Neural-network predictions for known or invented materials (not calculations)

crystal  space group  case  method  E_vac − E_F [eV]
orthorhombic Au4Cu3Ni  Pmmm  (102) surface  ML-r2SCAN  4.9
Rb6PdAu2  R-3m  (01-12) surface  ML-r2SCAN  1.9